{"formula": "Lu5Si3 in contact with Ge(001)", "xc": "ML-r2SCAN with HSE06 band edges", "remark": "this method failed a lab check", "electron barrier [eV]": 0.27}
{"formula": "ErH2 on SiGe(001)", "xc": "ML-r2SCAN with HSE06 band edges", "remark": "this method failed a lab check; 4f levels left out", "electron barrier [eV]": 0.33}
{"formula": "C9H12N4O2S", "sg": "C2/m, No. 12", "xc": "ML-r2SCAN+rVV10", "shear modulus [GPa]": 5.9}
{"formula": "amorphous Hf96Al4 oxide", "xc": "ML-r2SCAN with HSE06's shift", "remark": "a learned potential made the glass; this method failed a lab check", "estimated Tauc gap [eV]": 5.48}
{"formula": "CsK3PtO4", "sg": "Aem2", "case": "Pt on K's site", "xc": "ML-r2SCAN with HSE06 band edges", "remark": "further charges may be stable", "transition level above valence band (+1/0) [eV]": 0.91}
{"formula": "NaCrP2O7", "sg": "C2, No. 5", "case": "(20-1) slab", "xc": "ML-r2SCAN+U", "ionization energy [eV]": 6.53}
{"formula": "Ir2CrGa", "sg": "Fm-3m, No. 225", "case": "(111) slab", "xc": "ML-RPBE", "adsorption energy of CH3 by RPBE [eV]": 0.50}
{"formula": "Fe7Pt", "sg": "Im-3m, No. 229", "xc": "ML-GGA-PBEsol", "phonon-limited resistivity at 300 K [μΩ cm]": 6.4}
{"formula": "Rh(001)/ZnTiO3(10−14) stack", "xc": "ML-r2SCAN+rVV10", "remark": "this method failed a lab check", "work of separation [J/m²]": 1.62}
{"formula": "CdHCl homobilayer", "xc": "ML-r2SCAN+rVV10", "remark": "this method failed a lab check", "work of separation [J/m²]": 0.250}
{"formula": "LiMgInF6", "sg": "P321, No. 150", "case": "at 300 K", "xc": "ML-r2SCAN meta-GGA", "isotopically pure lattice thermal conductivity [W/(m K)]": 3.3}
{"formula": "Pb6Bi2AsI3", "sg": "P4/mmm", "xc": "ML-HSE06 hybrid DFT", "estimated band gap [eV]": 0.03}
{"formula": "TbH3", "sg": "P2_13, No. 198", "xc": "ML-DD-r2SCANH with spin-orbit coupling", "remark": "4f levels left out", "estimated band gap [eV]": 1.21}
{"formula": "Ti8Nb2Os", "sg": "C2/m, No. 12", "xc": "ML-r2SCAN meta-GGA", "formation energy [eV/atom]": -0.10}
{"formula": "K3CdHg2TeS4", "sg": "Pbcn, No. 60", "case": "(001) slab", "xc": "ML-r2SCAN+rVV10", "ionization energy [eV]": 4.12}
{"formula": "Na2Pb2O3", "sg": "I213", "xc": "ML-HSE06 hybrid DFT", "static dielectric constant": 10.7}
{"formula": "film of Ti(10-10) on AgCoO2(10-10)", "xc": "ML-r2SCAN+rVV10 with HSE06 band edges", "remark": "this method failed a lab check", "electron barrier [eV]": 1.12}
{"formula": "Zr2Bi2Y", "sg": "P-4m2, No. 115", "case": "(112) slab", "xc": "ML-r2SCAN+rVV10", "work function [eV]": 3.72}
{"formula": "Ba2Ca3F10", "sg": "C2/m, No. 12", "case": "fluorine self-interstitial (F_i)", "xc": "ML-r2SCAN with HSE06 band edges", "remark": "further charges may be stable", "transition level above valence band (0/-1) [eV]": 2.08}
{"formula": "LaAl3", "sg": "I4/mmm, No. 139", "case": "(116) slab", "xc": "ML-r2SCAN meta-GGA", "work function [eV]": 3.64}
{"formula": "a-P28Se72 (at.%)", "xc": "ML-r2SCAN+rVV10", "remark": "a learned potential made the glass", "density [g/cm³]": 3.81}
{"formula": "NbRhGe", "sg": "Imm2, No. 44", "xc": "ML-r2SCAN meta-GGA", "formation energy [eV/atom]": -0.64}
{"formula": "P-6m2 WC(10-10) on Fm-3m Li3Sb(110), fit 2", "xc": "ML-r2SCAN+rVV10 with HSE06 band edges", "remark": "this method failed a lab check", "electron barrier [eV]": 0.33}
{"formula": "interface of β-Al1.5In0.25Ga0.25O3 with β-Al0.75In0.5Ga0.75O3 on a (010) β-In0.25Ga1.75O3 substrate", "xc": "an ML model of a dielectric-dependent hybrid+SOC", "remark": "this method failed a lab check", "electron barrier from the first layer into the second [eV]": -0.92}
{"formula": "TaSn3SbO6F4", "sg": "P-1", "xc": "ML-HSE06 hybrid DFT", "electronic permittivity": 3.94}
{"formula": "CsRbBi2", "sg": "P2_12_12_1, No. 19", "case": "(010) slab", "xc": "an ML model of the study of adsorption in HSE06 (starting from r2SCAN's structures)", "adsorption energy of NH3 by HSE06 [eV]": -0.35}
{"formula": "a-(SnO2)0.557(In2O3)0.234(HfO2)0.177(Al2O3)0.032", "xc": "ML-r2SCAN+rVV10", "remark": "a learned potential made the glass", "density [g/cm³]": 7.00}
{"formula": "Th2CAs", "sg": "I-42d, No. 122", "case": "(213) slab", "xc": "ML-r2SCAN+rVV10", "surface energy [J/m2]": 1.43}
{"formula": "BaSi6Ge4B2O24", "sg": "R-3, No. 148", "xc": "ML-HSE06 hybrid DFT", "estimated band gap [eV]": 6.52}
{"formula": "Zn2HfGeO6", "sg": "Pna2_1, No. 33", "case": "zinc on the hafnium site (Zn_Hf)", "xc": "ML-r2SCAN with HSE06 band edges", "remark": "further charges may be stable", "transition level above valence band (0/-1) [eV]": 1.19}
{"formula": "CsErTeO6", "sg": "Imma, No. 74", "xc": "ML-HSE06 hybrid DFT", "remark": "4f levels left out", "estimated band gap [eV]": 3.46}
{"formula": "Cd4Te3Se", "sg": "Pmm2, No. 25", "case": "silver-for-cadmium substitution (Ag_Cd)", "xc": "an ML model of the study of a defect (r2SCAN+rVV10, against HSE06's band edges, with one trapped carrier's self-interaction removed)", "remark": "further charges may be stable", "defect's formation energy in mid-gap, under the growth that favours it [eV]": 0.42}